Surrogate-model predictions for materials that may not exist (not calculations):

crystal, space group, functional, remark, estimated band-gap energy [eV]
Li2Pd5P3, C2/c, ML-r2SCAN, -, 0.00
BaSrHgP2, Pnma, ML-r²SCAN+rVV10, -, 0.64
Ba3Zr3Al4B2S18, P-1, ML-r²SCANh, -, 2.43
CaTmMn3Ag3, F-43m, ML-r2SCAN, 4f levels left out, 0.00
Fe2TcAl, P4/nmm, ML-r2SCAN, -, 0.00
dicesium plutonium hexachloride (Cs2PuCl6), P-3m1, ML-r²SCAN+rVV10, -, 1.20
Ba3La10Cd2S20, P21, ML-r2SCAN, -, 1.99
In3GaF6, Fm-3m, ML-r2SCAN, -, 2.50